Estimated by a model fitted to DFT

When the +2 state of S_C with a neighbouring V_C in SiC (4H) is calculated with surrogate r2SCAN, the migration barrier is 4.54 eV. When Mo_int, q = +3 in ZrO2 (monoclinic) is calculated with estimated r2SCAN, the migration barrier is 2.49 eV.